# ML estimates for real and hypothetical materials (not first-principles results)

ML-DFT (r2SCAN) predicts that Y5Ag8Ru6PtAu [P-1] has a K0 of 120 GPa.